# Predictions of a model fitted to DFT for real and hypothetical materials (not calculations)

ML-r2SCAN+rVV10 gives In0.33Ge0.15Se0.14S0.38 glass (remark: a learned potential made the glass) a formation energy per atom (E_form) of -0.43 eV atom⁻¹.
ML-r2SCAN+rVV10 predicts that YZrOxNy glass (Y:Zr = 76:24, O:N = 54:46) (remark: a learned potential made the glass) has a formation energy per atom (E_form) of -2.76 eV atom⁻¹.
ML-r2SCAN+rVV10 gives amorphous Sb17In17Te66 (remark: a learned potential made the glass) a formation energy per atom (E_form) of -0.12 eV atom⁻¹.
ML-r2SCAN+rVV10 gives Hf0.6Ta0.19Al0.12Si0.09O2.035 glass (remark: a learned potential made the glass) a formation energy per atom (E_form) of -3.45 eV atom⁻¹.
ML-r²SCAN predicts that amorphous Co90Ga6Zr2B2 (remark: a learned potential made the glass) has a formation energy per atom (E_form) of 0.07 eV atom⁻¹.
ML-r2SCAN+rVV10 predicts that amorphous Si47N25B17C11 at 2.808 g/cm³ (remark: a learned potential made the glass) has a formation energy per atom (E_form) of -0.26 eV atom⁻¹.
ML-r²SCAN predicts that non-crystalline Fe0.68Ti0.21W0.11 (remark: a learned potential made the glass) has a formation energy per atom (E_form) of 0.12 eV atom⁻¹.
ML-r2SCAN+rVV10 gives P0.84Li0.16O2.18 glass (remark: a learned potential made the glass) a formation energy per atom (E_form) of -2.30 eV atom⁻¹.
ML-r2SCAN+rVV10 predicts that In0.41Al0.31Zn0.28O1.36 glass (remark: a learned potential made the glass) has a formation energy per atom (E_form) of -2.18 eV atom⁻¹.
ML-r2SCAN+rVV10 gives B-Si-H glass (25 at.% Si and 15 at.% H, balance B, 1.640 g/cm3) (remark: a learned potential made the glass) a formation energy per atom (E_form) of 0.26 eV atom⁻¹.
ML-r2SCAN+rVV10 predicts that amorphous Ni51Hf49 oxide (remark: a learned potential made the glass) has a formation energy per atom (E_form) of -2.92 eV atom⁻¹.
ML-r2SCAN+rVV10 predicts that Hf0.64Al0.2Y0.16O1.82 glass (remark: a learned potential made the glass) has a formation energy per atom (E_form) of -3.67 eV atom⁻¹.
ML-r2SCAN+rVV10 predicts that amorphous Ge11P8In5Se76 (remark: a learned potential made the glass) has a formation energy per atom (E_form) of -0.10 eV atom⁻¹.
ML-r2SCAN+rVV10 predicts that In0.54Zn0.39Nb0.07O1.375 glass (remark: a learned potential made the glass) has a formation energy per atom (E_form) of -1.81 eV atom⁻¹.
ML-r2SCAN+rVV10 gives amorphous Ge4Te61Se35 (remark: a learned potential made the glass) a formation energy per atom (E_form) of 0.08 eV atom⁻¹.
ML-r2SCAN+rVV10 gives amorphous Zn46In33Sn21 oxide (remark: a learned potential made the glass) a formation energy per atom (E_form) of -1.68 eV atom⁻¹.
ML-r²SCAN predicts that non-crystalline Ti0.83Si0.04B0.13 (remark: a learned potential made the glass) has a formation energy per atom (E_form) of -0.11 eV atom⁻¹.
ML-r2SCAN+rVV10 gives P0.59B0.18Na0.14Al0.09O1.95 glass (remark: a learned potential made the glass) a formation energy per atom (E_form) of -2.48 eV atom⁻¹.
ML-r²SCAN gives non-crystalline Co0.65Fe0.12Zr0.1B0.13 (remark: a learned potential made the glass) a formation energy per atom (E_form) of -0.03 eV atom⁻¹.
ML-r2SCAN+rVV10 predicts that In0.68W0.17Sn0.15O1.83 glass (remark: a learned potential made the glass) has a formation energy per atom (E_form) of -1.89 eV atom⁻¹.
ML-r2SCAN+rVV10 predicts that amorphous La65Hf21Lu14 oxide (remark: a learned potential made the glass) has a formation energy per atom (E_form) of -3.74 eV atom⁻¹.
ML-r2SCAN+rVV10 predicts that Zn0.82Y0.12W0.06O1.18 glass (remark: a learned potential made the glass) has a formation energy per atom (E_form) of -1.94 eV atom⁻¹.
ML-r2SCAN+rVV10 gives Si0.21P0.18N0.36H0.25 glass (2.621 g/cm3) (remark: a learned potential made the glass) a formation energy per atom (E_form) of -0.60 eV atom⁻¹.
ML-r2SCAN+rVV10 predicts that B0.42Ga0.41In0.17O1.5 glass (remark: a learned potential made the glass) has a formation energy per atom (E_form) of -2.19 eV atom⁻¹.
ML-r2SCAN+rVV10 gives amorphous Al71B18Li6P5 oxide (remark: a learned potential made the glass) a formation energy per atom (E_form) of -3.02 eV atom⁻¹.
ML-r2SCAN+rVV10 predicts that Nb0.82Si0.18O2.41 glass (remark: a learned potential made the glass) has a formation energy per atom (E_form) of -2.85 eV atom⁻¹.
ML-r2SCAN+rVV10 gives Pb0.56Te0.44O1.44 glass (remark: a learned potential made the glass) a formation energy per atom (E_form) of -1.21 eV atom⁻¹.
ML-r2SCAN+rVV10 predicts that Ga0.1Se0.02S0.88 glass (remark: a learned potential made the glass) has a formation energy per atom (E_form) of -0.07 eV atom⁻¹.
ML-r²SCAN predicts that non-crystalline Co0.84Ta0.09Si0.04P0.03 (remark: a learned potential made the glass) has a formation energy per atom (E_form) of 0.02 eV atom⁻¹.
ML-r2SCAN+rVV10 predicts that amorphous Ge20Zn18Te52Se10 (remark: a learned potential made the glass) has a formation energy per atom (E_form) of -0.12 eV atom⁻¹.
ML-r2SCAN+rVV10 gives Ge0.2Se0.26S0.54 glass (remark: a learned potential made the glass) a formation energy per atom (E_form) of -0.11 eV atom⁻¹.
ML-r2SCAN+rVV10 predicts that La0.13Si0.42As0.22S0.23 glass (remark: a learned potential made the glass) has a formation energy per atom (E_form) of -0.51 eV atom⁻¹.